# Machine-learning estimates for known or invented materials (not first-principles results)

Mg2IrGe2 (P4/mbm, no. 127) by ML-DFT (r2SCAN) -> plasma frequency 4.07 eV
Ti3Au4Al (I4/mmm, no. 139) by ML-DFT (r2SCAN) -> plasma frequency 3.56 eV
La6AlGa3Fe5Co9 (Immm) by ML-DFT (r2SCAN) -> plasma frequency 1.88 eV
Be4Si5Ni5Pt12 (P4/mmm, no. 123) by ML-DFT (r2SCAN) -> plasma frequency 2.81 eV
Y2Sc29Ni14Ag7Au10 (P-6, no. 174) by ML-DFT (r2SCAN) -> plasma frequency 2.25 eV
GaZn6C8 (R-3) by ML-DFT (r2SCAN) -> plasma frequency 3.90 eV
Co2PtSi (Pnma, no. 62) by ML-DFT (r2SCAN) -> plasma frequency 3.39 eV
AgAu6Bi (P4/mmm) by ML-DFT (r2SCAN) -> plasma frequency 5.58 eV